Surrogate-model predictions for known or invented materials:

When Sc9HfCo2 (space group No. 123) is calculated with ML-r²SCAN, the total DOS at the Fermi energy calculated with SOC is 0.9 per eV per atom. When GeCl2 (space group No. 166) (300 K) is calculated with ML-r2SCAN+U+rVV10, the median free path ℓ of the phonons that carry heat is 6 nm. We ran ML-r²SCAN on Bi3CuO (space group Pnma) and found that its stiffness coefficient c12 is 30 GPa. When La4Mg5SbPt5Au2 (space group No. 6) is calculated with ML-r²SCAN, the Im ε_inter at ħω = 1.5 eV is 22. We ran ML-r2SCAN+U and HSE06 on Ni3Ga2GeO8 (space group No. 198) and found that its largest longitudinal component of the piezoelectric stress tensor in any direction is 0.1 C/m2. We ran ML-r²SCAN on Pr6Mg12Al2Si6Sn3Ge9 (space group No. 123) and found that its electronic DOS g(EF) is 0.22 per eV per atom. When SmScN2 (space group No. 166) is calculated with ML-r²SCAN, the stabilisation energy of the electron polaron is 40 meV. When Ba2ZnFe2Ag2Pt (space group No. 99) is calculated with ML-r²SCAN, the largest principal value of ωp is 2.9 eV.